MgPd on Si(111), with segregated P by ML-r2SCAN with HSE06 band edges (remark: this method failed a lab check) => electron injection barrier 0.45 eV